tetragonal Sc₂RuAl (space group P4/mmm, no. 123) | ML-r²SCAN | interband ε2 (1.5 eV): 21.7
hexagonal ordered CaTe₀.₅S₀.₅ (space group P6₃/mmc, no. 194) | ML-r²SCAN+rVV10 | distance to the next valence band: 0.003 eV
hexagonal ordered AgGa₀.₅Al₀.₅S₂ (space group P6₃mc, no. 186) | ML-r²SCAN | hole polaron mass: 1.43 m_e
tetragonal MnPd₄Ga₄ (space group I4/mmm, no. 139) | ML-r²SCAN | longitudinal sound speed: 4.42 km/s
triclinic Ba₂(Te₂O₅)(TeO₃) (space group P-1, no. 2) | ML-r²SCAN | predicted least direct gap slope with log volume: 1.70 eV
orthorhombic Pd₃Sc (space group Cmcm, no. 63) | ML-r²SCAN | width of hyperbolic range: 0.000 eV
tetragonal CaRh₂P₂ (space group I4/mmm, no. 139) | ML-r²SCAN | vibrational free energy (600 K): -116 meV/atom
Mg7Zr7Mn8GaPt (space group P1) | ML-r²SCAN | rms Fermi velocity: 1.65 ×10⁵ m/s